# Predictions of a model fitted to DFT for materials that may not exist (not simulated directly)

- CaAlGaO4 [Cmcm]: ML-r²SCAN+U lattice vibrational free energy at 600 K -25 meV atom⁻¹
- tetragonal Y2HfRh4Bi3 [P-4m2, no. 115]: ML-DFT-r2SCAN lowest plasmon frequency 14 eV
- CsCrAs2S7 [C2]: ML-r²SCAN and HSE06 C12 14 GPa
- tetragonal Ho4Nb2In5 [P4/mmm, no. 123]: ML-DFT-r2SCAN imaginary part of the dielectric constant due to interband transitions at 0.75 eV 41